CdS0.375Se0.5625Te0.0625/ZnxCd1−xTe (x = 0.9375) heterostructure, coherently strained to (001)-oriented GaSb
functional: ML-HSE06 + SOC
remark: this method failed a lab check
band offset CBM(Zn0.9375Cd0.0625Te) − CBM(CdS0.375Se0.5625Te0.0625): 1.26 eV

amorphous Te-Sb-As-Ga (29 at.% Sb, 10 at.% As and 7 at.% Ga, balance Te)
functional: ML-r2SCAN+rVV10
remark: a learned potential made the glass
E: 22.0 GPa

YZr5In6 (space group Immm), (001) surface plane
functional: ML-r²SCAN
E_surf: 1.25 J/m²

amorphous Sb25Ge6Se39Te30
functional: an ML model of a learned potential
specific mass: 5.28 g/cm3